Surrogate-model predictions

Crystal; Case; Functional; Binding energy (positive if they attract) (Cd_Hf(-2) + O_i(-2) → Cd_Hf–O_i(-4)) [eV]
baddeleyite-type hafnium oxide; Cd_Hf-Oᵢ pair; ML-predicted HSE06; -0.55